single-layer SnSe in contact with Au(111) by ML-r2SCAN+rVV10 -> work of separation without relaxation 0.89 J m-2
single-layer α-In2Se3 (octahedral In down) in contact with Ag(111) by ML-r2SCAN+rVV10 -> work of separation without relaxation 0.87 J m-2
monolayer WSi2N4 on Os(0001) by ML-r2SCAN+rVV10 -> work of separation without relaxation 0.45 J m-2
monolayer GeS on Ir(111) by ML-r2SCAN+rVV10 -> work of separation without relaxation 2.16 J m-2
single-layer MoSi2N4 in contact with Ir(100) by ML-r2SCAN+rVV10 -> work of separation without relaxation 0.54 J m-2
single-layer InSe in contact with Cu(110) by ML-r2SCAN+rVV10 -> work of separation without relaxation 0.86 J m-2
single-layer TiS3 in contact with VTe2 by ML-r2SCAN+rVV10 -> work of separation without relaxation 0.31 J m-2
single-layer GaTe in contact with Ni(111) by ML-r2SCAN+rVV10 -> work of separation without relaxation 1.14 J m-2
single-layer MoTe2 in contact with Ag(110) by ML-r2SCAN+rVV10 -> work of separation without relaxation 0.80 J m-2
single-layer BiOI in contact with CoSi2(111) by ML-r2SCAN+rVV10 -> work of separation without relaxation 0.28 J m-2
single-layer GaTe in contact with Nb(110) by ML-r2SCAN+rVV10 -> work of separation without relaxation 1.38 J m-2
monolayer HfSe2 on Bi(01-12) by ML-r2SCAN+rVV10 -> work of separation without relaxation 0.34 J m-2